# Predictions of a model fitted to DFT for materials that may not exist

BaCaGeSe$_3$ (space group C2/m) / ML-r2SCAN meta-GGA / ω$_{LO}$,max 253 cm^-1
Sc2HfO5 (space group Pbam), at 300 K / ML-r2SCAN meta-GGA / 90% thermal conductivity accumulation frequency 292 cm^-1
HoPu$_3$Ga$_{16}$ (space group Cm) / ML-r2SCAN meta-GGA / N(E$_F$) 0.48 per eV per atom
Rb$_2$K$_2$BeAs$_2$ (space group I4$_1$) / ML-r2SCAN with spin–orbit coupling / valence-band spin-splitting coefficient α 0.068 eV Å
CeNi$_2$Ge$_2$ (space group I4/mmm) / ML-r2SCAN meta-GGA / mean imaginary part of the interband dielectric function from 800 to 2500 nm 30
SrZnOSe (space group P212121) / ML-r2SCAN shifted to the HSE06 gap / refractive index at 589 nm 2.2
Hf$_2$Zr$_4$Sn$_3$C$_3$ (space group P$\bar{4}$) / ML-r2SCAN meta-GGA (remark: probably metallic, and in good metals electrons carry most of the heat) / lower limit of lattice thermal conductivity 0.9 W/(m K)
Y$_2$Ag$_3$TaTe$_6$ (space group C2/m) / ML-r2SCAN meta-GGA / N(E$_F$) 0.22 per eV per atom
Mg2CoCl6 (space group P-31m) / ML-r2SCAN+U+rVV10 / ΔE to next CB (same spin) 0.7 eV
CaHf$_2$Mg$_5$ (space group P$\bar{4}$2$_1$m) / ML-r2SCAN meta-GGA / interband imaginary permittivity ε″ at 3 eV 10
Na$_4$Ga$_4$SbAs$_3$F$_{24}$ (space group C2) / ML-r2SCAN+U+rVV10 and HSE06 / maximum thin-film energy harvesting figure of merit 1.9 GPa
In3Re2NCl10 (space group I4/mmm) / ML-r2SCAN+rVV10 / ΔE to next CB (same spin) 0.0 eV
La$_2$Pd$_4$GeSi$_3$ (space group P$\bar{4}$m2) / ML-r2SCAN meta-GGA / spectral extent of optical hyperbolicity 0.00 eV
Sc$_3$TeSe$_3$ (space group I4$_1$32) / ML-r2SCAN meta-GGA / quasi-static Q$_{LSPR}$ (−ε$_1$/ε$_2$) at 633 nm 0.0
CuH$_5$C$_5$Cl$_6$O (space group Cmc2$_1$) / ML-r2SCAN with spin–orbit coupling / spin-splitting coefficient α$_{CB}$ 0.073 eV Å
CaZn (space group Im-3m) / ML-r2SCAN meta-GGA / wavelength of the reflectance dip 570 nm